Values estimated by a neural network (not calculations)

We ran ML-r2SCANh on Al2O5Ru (Pnnm) (remark: without LO-TO splitting) and found that its highest Γ-point phonon frequency is 892 cm-1.
We ran ML-r2SCAN+rVV10 on Mg (0001) on top of MgF2 (100) (remark: this method failed a lab check) and found that its work of separation is 0.32 J m⁻².
We ran ML-r2SCAN on Fe2Lu2ScSi3 (Cmcm) and found that its bulk elastic modulus is 104 GPa.
We ran ML-DD-r2SCANH with spin-orbit coupling on Al3Li2O8Sb (P6_3/mmc) and found that its estimated band-gap energy is 7.64 eV.
When a (001)-oriented surface of Al2Br9GaKTe2 (C2/c) is calculated with ML-r2SCAN, the specific surface energy is 0.06 J m⁻².
When an Y0.5La0.5InO3/LaScO3 heterostructure, pseudomorphic on BaSnO3(001) is calculated with an ML model of a dielectric-dependent hybrid+SOC (remark: this method failed a lab check), the band offset VBM(La0.5Y0.5InO3) − VBM(LaScO3) is 0.07 eV.
When a (011)-oriented surface of O5RuYb2 (P2_1/c) is calculated with ML-r2SCAN, the specific surface energy is 1.28 J m⁻².
We ran ML-HSE06 on the (010) surface of YGaN2 (Pmc21) (from the bulk band edges) and found that its ionization potential is 3.88 eV.
We ran ML-PBEsol on a (211)-oriented surface of Ge2HfMg (P4/mmm) and found that its WF is 3.95 eV.
We ran ML-r2SCAN+rVV10 on RuAl(110) on TaN-ended TaN(0001) (ε-TaN structure) (remark: this method failed a lab check) and found that its work of separation is 2.93 J m⁻².
We ran ML-r2SCAN with HSE06 band edges on La on Hf's site in HfO2 (P21/c) (remark: further charges may be stable) and found that its acceptor level (-1/0) above Ev is 0.75 eV.
When a (001)-oriented surface of LaPtSn2 (Immm) is calculated with ML-r2SCAN+rVV10, the WF is 2.86 eV.
We ran ML-r2SCAN on amorphous Fe76Ga14B10 alloy (remark: a learned potential made the glass) and found that its density is 7.53 g cm⁻³.
When a-ZrO2-La2O3-B2O3 (20.4 mol% La2O3 and 11.2 mol% B2O3, balance ZrO2) is calculated with ML-r2SCAN with HSE06's shift (remark: a learned potential made the glass; this method failed a lab check), the estimated band gap energy by the Tauc method is 5.28 eV.
When Nb6ZnGa (Pm-3) is calculated with ML-r2SCAN, the plasma frequency is 4.12 eV.
We ran ML-r2SCAN with HSE06's shift on amorphous Ta49Pb47Fe4 oxide (remark: a learned potential made the glass; this method failed a lab check) and found that its estimated band gap energy by the Tauc method is 3.86 eV.
We ran ML-r2SCAN+rVV10 on a (02-1)-oriented surface of As4CaCs2S2Se6 (P-1) and found that its ionization potential is 4.86 eV.
When P41212 TeO2(101) on P21/c La2Si2O7(001) is calculated with ML-r2SCAN+rVV10 with HSE06 band edges, the band offset VBM(TeO2) − VBM(La2Si2O7) is 0.61 eV.
We ran ML-r2SCAN with HSE06 band edges on Cu2As on AlN(10-10) (remark: this method failed a lab check) and found that its Schottky barrier height for electrons is 2.88 eV.
When amorphous Sb33La67 is calculated with ML-r2SCAN+rVV10 (remark: a learned potential made the glass), the density is 6.32 g cm⁻³.
When CuHg2AlSe4 (I-4) is calculated with ML-r2SCAN+rVV10 (remark: without LO-TO splitting), the highest Γ-point phonon frequency is 357 cm-1.
When a (111)-oriented surface of BYZn3 (Pm-3m) is calculated with ML-r2SCAN+rVV10, the specific surface energy is 1.62 J m⁻².
We ran ML-r2SCAN on BaFe4Ga6 (P-6m2) and found that its plasma frequency is 2.62 eV.
We ran ML-r2SCAN on Ca3CdGe7Y2 (I4mm) and found that its plasma frequency is 3.23 eV.
We ran ML-r2SCAN+rVV10 on a (10-1)-oriented surface of CaH6N2O6V2 (P2_1/c) and found that its ionization potential is 6.53 eV.
When a tantalum self-interstitial in bismuth tantalate (Pbcn) is calculated with ML-r2SCAN with HSE06 band edges (remark: further charges may be stable), the donor level (0/+1) above Ev is 3.48 eV.
We ran ML-r2SCAN on GeO8Ta4 (Cm) and found that its plasma frequency is 1.61 eV.
We ran ML-r2SCAN+rVV10 on BaSb2Sc2 (P-3m1) and found that its plasma frequency is 1.95 eV.
When a β-Al0.25In0.25Ga1.5O3/β-AlGa0.75In0.25O3 heterostructure, pseudomorphic on β-Al0.5Ga1.5O3(−201) is calculated with an ML model of a dielectric-dependent hybrid+SOC (remark: this method failed a lab check), the band offset VBM(β-Al0.25In0.25Ga1.5O3) − VBM(β-AlIn0.25Ga0.75O3) is 0.18 eV.
When a dilute solid solution of iridium in molybdenum is calculated with ML-r2SCAN, the E_sol relative to the pure solute element is 0.34 eV.
When Cl4H10N4O10Zn (C2/c) is calculated with ML-r2SCAN+rVV10, the formation enthalpy is -0.61 eV atom⁻¹.
When InO6RuSr3 (R-3c) is calculated with ML-r2SCAN, the estimated band-gap energy is 0.40 eV.